Surrogate-model predictions

The lutetium-vacancy pair (Lu<sub>Hf</sub>–Va<sub>O</sub>) in polar orthorhombic HfO<sub>2</sub> (space group Pca2<sub>1</sub>) was studied in surrogate HSE06, where its complex binding energy (Lu<sub>Hf</sub><sup>1-</sup> + Va<sub>O</sub><sup>2-</sup> → (Lu<sub>Hf</sub>-Va<sub>O</sub>)<sup>3-</sup>, positive means attraction) equals -0.13 eV.